Estimated by a model fitted to DFT

Q: What does ML-predicted HSE06 give for interstitial cobalt ($\mathrm{Co_{i}}$) diffusion in indium(III) oxide (space group Ia-3, no. 206) (bixbyite, q = +1)?
A: The migration barrier is 0.82 eV.

Q: What does surrogate HSE06 give for interstitial tin ($\mathrm{Sn_{i}}$) diffusion in zinc(II) selenide (q = 0)?
A: The migration barrier is 0.72 eV.

Task: estimate the surrogate r2SCAN result for S migration by the vacancy mechanism in ZrSiO4 (space group I41/amd) (zircon-type, on O's site, paired with a vacancy of O, charge +2).
Answer: migration barrier 2.32 eV

Task: estimate the estimated r2SCAN result for $\mathrm{Va_{Zn}}$-mediated $\mathrm{Ti_{Zn}}$ diffusion in zinc sulphide (space group F-43m, no. 216) (zinc-blende, q = 0).
Answer: migration barrier 1.49 eV